# Estimates from a network trained on simulations for real and hypothetical materials

MgB2/diamond(111) metal-semiconductor junction by ML-r²SCAN with HSE06 band edges (remark: this method failed a lab check) → E_c − E_F at the interface 4.6 eV
ScZn/α-Ga2O3(0001) metal-semiconductor junction by ML-r²SCAN with HSE06 band edges (remark: this method failed a lab check) → E_c − E_F at the interface -0.1 eV
Ni2P on Ge(111) by ML-r²SCAN with HSE06 band edges (remark: this method failed a lab check) → E_c − E_F at the interface 0.6 eV
TiGa3/In2AsP(110) metal-semiconductor junction by ML-r²SCAN with HSE06 band edges (remark: this method failed a lab check) → E_c − E_F at the interface -0.1 eV